Approximate values from a learned model for possibly hypothetical materials (not first-principles results):

Within ML-r²SCAN with HSE06's shift, amorphous Ge70La12Pb10Ti8 oxide (remark: a learned potential made the glass; this method failed a lab check) is found to have an estimated Tauc gap of 4.48 eV.
the Sb(0001)/TaC(110) interface was studied in ML-r²SCAN+rVV10 (remark: this method failed a lab check), where its work of separation equals 1.72 J/m².
A substitutional O impurity at the F site (O$_{F}$) in Ag$_2$GeF$_6$ (P$\bar{6}$2m) was studied in ML-HSE06 hybrid DFT (remark: further charges may be stable), where its transition level above valence band (0/-1) equals 2.03 eV.
The (102) surface plane of MgBeSi$_2$P$_4$ (I$\bar{4}$) was studied in ML-r²SCAN+rVV10, where its surface energy equals 1.09 J/m2.
Within ML-r2SCAN meta-GGA, the (110) surface plane of Lu$_2$F$_3$ (C2/m) (from the bulk band edges) is found to have an ionization energy of 3.46 eV.
The (01-12) surface of KSc2S3 (P-3m1) was studied in ML-r2SCAN meta-GGA, where its work function equals 2.60 eV.
A substitutional Si impurity at the P site (Si$_{P}$) in InP (F$\bar{4}$3m) was studied in ML-r²SCAN with HSE06 band edges (remark: further charges may be stable), where its transition level above valence band (0/-1) equals 0.17 eV.
KRbZrSe$_3$ (Pnma) was studied in ML-r2SCAN meta-GGA (remark: without LO-TO splitting), where its highest zone-center phonon frequency equals 279 cm-1.
Within ML-r²SCAN+rVV10, the (01$\bar{1}$3) surface plane of Ca$_2$BeSn$_3$Te$_6$ (P$\bar{3}$m1) is found to have a surface energy of 0.37 J/m2.
Within ML-HSE06 hybrid DFT, the lithium aluminum selenide LiAlSe₂ (Pmc2₁, #26) is found to have an estimated band gap of 3.51 eV.
Pm-3m KMgF3(110) on Fm-3m PbTe(100) was studied in ML-r²SCAN+rVV10 (remark: this method failed a lab check), where its work of separation equals 0.31 J/m².
K2Rb2Be3Zn3Se8 (Ibam) was studied in ML-r2SCAN meta-GGA, where its mean electron effective mass equals 0.29 m_e.